Surrogate-model predictions

Q: What does ML-estimated r²SCAN+rVV10 give for CuPd(110) on V2C(111) (ζ-Fe2N structure) (remark: this method has passed no lab check, and failed one on pairs that react)?
A: The work of separation is 3.54 J/m².

Task: estimate the ML-estimated r²SCAN+rVV10 result for the tetragonal Cu2ZnGeSe4(001)/cubic SrF2(110) interface.
Answer: work of separation 0.44 J/m²

Q: What does ML-estimated r²SCAN+rVV10 give for the tetragonal Mo2B(101)/hexagonal NbN(10-10) interface?
A: The work of separation is 3.58 J/m².

Q: What does ML-estimated r²SCAN+rVV10 give for the half-Heusler YPtSb(110)/cubic LaAlO3(110) interface?
A: The work of separation is 1.49 J/m².